Rough figures, taken from calculations and perturbed at random.

As for monolayer SnSe stacked on monolayer ZnPS3, the electron barrier from the lower sheet into the upper with approximate r²SCAN+rVV10 with HSE06 band edges comes out at about -0.05 eV.
The approximate HSE06 transition level above valence band (+1/0) for a lanthanum dopant on a zirconium site next to a silicon dopant on a zirconium site in monoclinic ZrO2 (remark: the host may rearrange around La_Zr–Si_Zr(+1)) is 0.29 eV.
Entry for RuSb on ZnO(000-1) (remark: this method failed its lab check): approximate r²SCAN with HSE06 band edges electron barrier = 0.17 eV.
For Si vacancy in α-quartz SiO2 (P3221) (remark: the host may rearrange around v_Si(-2); v_Si(-3) may not be converged), we find the approximate HSE06 transition level above valence band (-2/-3) to be about 5.37 eV.
Note that the approximate HSE06 + SOC electron barrier from the first layer into the second for Al0.5In0.5As/Ga0.25In0.75As, (001) orientation, at the in-plane lattice constant of InAs0.0625P0.9375 is about -0.99 eV.
Applied to monolayer PdS2 stacked on monolayer MoSe2, approximate r²SCAN+rVV10 with HSE06 band edges gives the electron barrier from the lower sheet into the upper as -0.1 eV.
The approximate r²SCAN prediction for the segregation energy per defect of a Ru (11-21) grain boundary with S at interstitial site 1 and O at interstitial site 3 is about -1.5 eV.
What does approximate HSE06 give for the migration barrier (along [0 0 1]) of silver interstitial migration in rutile SnO2 (#136, doubly positive, unpaired electrons: 1)? 0.78 eV.
If you need the hole barrier from the first layer into the second for β-Al0.5In0.5GaO3/β-Al0.25Ga1.75O3 on β-Ga2O3(001) (remark: this method failed a lab check: barrier for holes), approximate dielectric-dependent hybrid + SOC gives about 0.05 eV.
In approximate HSE06, the binding energy (positive if they attract) (between neutral defects) associated with a magnesium dopant on a copper site next to a zinc dopant on a copper site in cuprite Cu2O (remark: the host may rearrange around Mg_Cu–Zn_Cu(0)) is about 1.64 eV.
We consider the Na interstitial at the interface between GaAs and the Ge(001) substrate (1.55×10¹⁴ per cm²), for which the approximate HSE06 segregation energy (from the interior of GaAs) is about -0.17 eV.
System: monolayer PbFI stacked on monolayer MoSTe; functional: approximate r²SCAN+rVV10 with HSE06 band edges; electron barrier from the lower sheet into the upper: -1.13 eV.
The approximate r²SCAN+rVV10 prediction for the work of separation of Pb3O4(100)/Ge3N4(10-10) is about 1.59 J/m².
The approximate HSE06 number for the binding energy (positive if they attract) (between neutral defects) of a fluorine dopant on an oxygen site next to an aluminum-site vacancy in theta-Al2O3 (#12) is 6.7 eV.
Q: What is the approximate r²SCAN+rVV10 with HSE06 band edges electron barrier from the lower sheet into the upper for monolayer HfSSe stacked on monolayer MoS2? A: about -1.16 eV.
